Properties predicted by machine learning for known or invented materials

ML-r²SCAN run on DyPdCu4 [#216] (remark: 4f moments left out) finished: log moment slope with log volume = 1.39
ML-r2SCAN+U run on RbOsCrO4 [P4122] finished: log moment slope with log volume = 0.27
ML-r2SCAN+rVV10 run on MnSnTe2 [R-3m] finished: log moment slope with log volume = 0.21
ML-r²SCAN run on Pr3CoSb3Ir4 [#21] (remark: 4f moments left out) finished: log moment slope with log volume = 0.93